compound	symmetry	theory	plasma energy [eV]
PdFeGe$_4$	C2/m	ML-r²SCAN	3.31
SrPt4B	P6/mmm	ML-r²SCAN	4.23
TiPt2Zn2	C2/m	ML-r²SCAN	3.97
Mg$_2$CuAl$_3$	R$\bar{3}$m	ML-r²SCAN	6.98
ZrCoRuGa	F$\bar{4}$3m	ML-r²SCAN	1.54
Y$_2$Rh$_5$SnSi$_2$	P4/mbm	ML-r²SCAN	3.49
ZrVPd	I4/mmm	ML-r²SCAN	3.13
Cs$_{12}$AlCuRh$_4$	C2	ML-r²SCAN	1.35